Predictions of a model fitted to DFT for real and hypothetical materials (not first-principles results)

crystal; space group; system; method; solution energy E_sol (elemental solute reference) [eV]
Zr; P6_3/mmc, no. 194; dilute limit of Mn doping; ML-DFT (r2SCAN); 0.36
fcc Al; -; dilute limit of Mn doping; ML-DFT (r2SCAN); -0.61